Surrogate-model predictions

body-centered cubic Mo(100) on ζ-Fe2N-type W$_2$C(010) by ML-predicted r²SCAN+rVV10 → W$_{sep}$ 5.39 J m-2
hexagonal V$_2$AlC(0001) on pyrite-type PdAs$_2$(100) by ML-predicted r²SCAN+rVV10 → W$_{sep}$ 3.67 J m-2
t-HfO$_2$(001) on tetragonal BaS$_3$(001) by ML-predicted r²SCAN+rVV10 → W$_{sep}$ 0.6 J m-2
trigonal Ta$_2$C(0001) on cubic ScAl$_3$(100) by ML-predicted r²SCAN+rVV10 → W$_{sep}$ 4.17 J m-2
P213 PtAl(110) on Pm-3m SrTiO3(110) by ML-predicted r²SCAN+rVV10 (remark: this method failed a lab check: work of separation) → W$_{sep}$ 1.52 J m-2
orthorhombic PtGeSe(010) on cubic BaZrO$_3$(100) by ML-predicted r²SCAN+rVV10 → W$_{sep}$ 0.67 J m-2
trigonal Ce$_2$N$_2$Se(01$\bar{1}$1) on tetragonal Sr$_2$ZnN$_2$(001) by ML-predicted r²SCAN+rVV10 → W$_{sep}$ 0.92 J m-2
I4/mmm Th2N2Te(101) on I41/amd LuVO4(100) by ML-predicted r²SCAN+rVV10 → W$_{sep}$ 0.86 J m-2
H-phase Ti$_2$AlN(0001) on face-centered cubic Rh(111) by ML-predicted r²SCAN+rVV10 → W$_{sep}$ 6.24 J m-2
D0a Cu$_3$Al(001) on 3C-Ag(111) by ML-predicted r²SCAN+rVV10 → W$_{sep}$ 2.38 J m-2
cubic ScPt(111) on cubic GaAs(111)A by ML-predicted r²SCAN+rVV10 (remark: this method failed a lab check: work of separation) → W$_{sep}$ 2.25 J m-2
orthorhombic YGe(111) on rhombohedral Y$_2$C(0001) by ML-predicted r²SCAN+rVV10 → W$_{sep}$ 1.97 J m-2
Ti-terminated Ti$_2$AlN(0001) (211 MAX structure) covered by Cu(001) by ML-predicted r²SCAN+rVV10 (remark: this method has passed no lab check, and failed one on pairs that react) → W$_{sep}$ 4.64 J m-2
SnSb2Te4(0001) covered by Ag2BaSnSe4(001) by ML-predicted r²SCAN+rVV10 → W$_{sep}$ 0.25 J m-2
Pm-3m LaSn3(111) on P42/mnm MoO2(101) by ML-predicted r²SCAN+rVV10 → W$_{sep}$ 1.43 J m-2
cubic pyrochlore Ca$_2$Nb$_2$O$_7$(110) on trigonal Pr$_2$O$_2$Se(0001) by ML-predicted r²SCAN+rVV10 → W$_{sep}$ 0.91 J m-2
rhombohedral Ni$_3$Se$_2$(11$\bar{2}$0) on tetragonal Mo$_2$N(001) by ML-predicted r²SCAN+rVV10 → W$_{sep}$ 3.23 J m-2
P-3m1 Ta2C(01-11) on P-6m2 TaN(11-20) by ML-predicted r²SCAN+rVV10 → W$_{sep}$ 3.59 J m-2
body-centered cubic Nb(110) on orthorhombic PtF$_4$(010) by ML-predicted r²SCAN+rVV10 (remark: this method failed a lab check: work of separation) → W$_{sep}$ 6.15 J m-2
orthorhombic Mg$_2$SiO$_4$(101) on cubic ZnSe(100) by ML-predicted r²SCAN+rVV10 → W$_{sep}$ 1.4 J m-2
tetragonal Fe$_2$B(101) on tetragonal AgAlS$_2$(101) by ML-predicted r²SCAN+rVV10 (remark: this method failed a lab check: work of separation) → W$_{sep}$ 1.48 J m-2
tetragonal TiAl$_3$(001) on B2 TmTl(111) by ML-predicted r²SCAN+rVV10 → W$_{sep}$ 2.27 J m-2
rhombohedral RbLaO$_2$(0001) on orthorhombic GeS(100) by ML-predicted r²SCAN+rVV10 → W$_{sep}$ 0.21 J m-2
W5Si3-type V$_5$Si$_3$(100) on trigonal NiTe$_2$(0001) by ML-predicted r²SCAN+rVV10 → W$_{sep}$ 2.75 J m-2